Estimates, from a fitted model

Columns: ML-estimated volume per atom V₀ [Å³]; ML-estimated bulk modulus [GPa]; ML-estimated formation enthalpy [eV/atom]; ML-estimated melting temperature T_m [K]; ML-estimated Debye characteristic temperature [kelvin]
Cs0.93Rb0.07PbBr3: 38.6 15 -1.42 777 120
KMgScF7: 13.53 58 -3.79 1129 430
LiGa3SiO7: 10.93 120 -2.53 1671 540
K4Pb9: 35.0 21 -0.24 717 110
RbLi3PbO4: 13.11 59 -1.71 1149 340
Cs2MoBr6 [I4/mmm]: 34.1 12 -1.39 853 120
InFe2O4: 11.73 160 -1.70 1769 450
CrCoPdF10: 13.27 22 -2.02 566 250
CaTi(AsO4)2: 12.81 74 -2.30 1363 470
CrH6C2S2NO: 11.81 16 -0.43 585 300
Li2Mg2Se3O12: 12.08 55 -1.65 1012 430
Rb3Mn2I7: 41.9 13 -1.25 773 110
La3GaSbSe7: 26.5 50 -1.61 1445 220
Te3Mo2SeO2F12: 17.37 18 -2.00 543 180
CoTeWO6: 12.95 71 -1.62 1157 320
AlH6C2Cl3O [Pbcm]: 14.58 9 -0.80 340 220
NbTaMo: 17.21 230 -0.12 2570 310
Mg2Co2Tc2As4O21: 12.53 67 -1.70 1162 430
PN0.3B0.7F6: 13.64 12 -2.69 332 240
W3In2: 18.21 150 0.19 1844 280
Ce9Bi16Cl3: 30.2 60 -1.08 1421 160
Cs2CuMn(CN)6: 18.32 34 -0.10 727 240
CeCl5K2: 29.3 22 -2.52 930 210
Bi2Se0.7Si0.3O5: 15.05 61 -1.41 1116 250